Estimates from a network trained on simulations for possibly hypothetical materials (not first-principles results)

cubic FeRh(110) covered by orthorhombic Nb2C(100) / ML-r²SCAN+rVV10 (remark: this method failed a lab check) / work of separation 3.85 J/m²
As2Ba5O10 (110) surface in Cmc21, from the bulk band edges / ML-r2SCAN / ionization energy 3.96 eV
Cu-Pt-Tl compound CuPtTl in I4/mmm / ML-PBEsol with spin–orbit coupling / phonon-limited resistivity at 300 K 11.4 μΩ cm
lithium manganese iron oxide LiMnFeO3 in Cm / ML-r²SCAN+U and HSE06 / static dielectric constant 10.1